# Properties predicted by machine learning for real and hypothetical materials (not calculations)

P63/m Si3N4(10-10) on F-43m InP(110); ML-r²SCAN+rVV10 with HSE06 band edges; valence band offset Ev(Si3N4) − Ev(InP) -1.18 eV
BiInO3(100) covered by B2O3(01-11); ML-r²SCAN+rVV10 with HSE06 band edges; valence band offset Ev(B2O3) − Ev(BiInO3) -1.57 eV
R-3m NaInSe2(01-12) on I-42m Zr3GeO8(001); ML-r²SCAN+rVV10 with HSE06 band edges; valence band offset Ev(NaInSe2) − Ev(Zr3GeO8) 2.22 eV
SrF2(111) covered by CaCd2P2(0001); ML-r²SCAN+rVV10 with HSE06 band edges; valence band offset Ev(CaCd2P2) − Ev(SrF2) 5.86 eV
CaMg2As2(0001) covered by rhombohedral Al2O3(01-12); ML-r²SCAN+rVV10 with HSE06 band edges; valence band offset Ev(Al2O3) − Ev(CaMg2As2) -4.12 eV
LiC(011) covered by BaS(100); ML-r²SCAN+rVV10 with HSE06 band edges; valence band offset Ev(BaS) − Ev(LiC) 1.38 eV
Ibam SiS2(010) on P42/mmc PtS(100); ML-r²SCAN+rVV10 with HSE06 band edges; valence band offset Ev(SiS2) − Ev(PtS) -2.23 eV
triclinic HfZrO4(101) [baddeleyite (-101)] covered by Ag3PSe4(010); ML-r²SCAN+rVV10 with HSE06 band edges; valence band offset Ev(Ag3PSe4) − Ev(HfZrO4) 2.09 eV
cubic ZnS(110) covered by KLuS2(10-14); ML-r²SCAN+rVV10 with HSE06 band edges; valence band offset Ev(KLuS2) − Ev(ZnS) 0.17 eV
YF3(010) covered by ferroelectric orthorhombic ZrO2(110); ML-r²SCAN+rVV10 with HSE06 band edges; valence band offset Ev(ZrO2) − Ev(YF3) 3.14 eV
Cu2SnS3(010) covered by Cu2MgSiS4(010); ML-r²SCAN+rVV10 with HSE06 band edges; valence band offset Ev(Cu2MgSiS4) − Ev(Cu2SnS3) -0.74 eV
C2/c Al2Ge2O7(11-1) on P4/nmm LaCuOSe(102); ML-r²SCAN+rVV10 with HSE06 band edges; valence band offset Ev(Al2Ge2O7) − Ev(LaCuOSe) -3.69 eV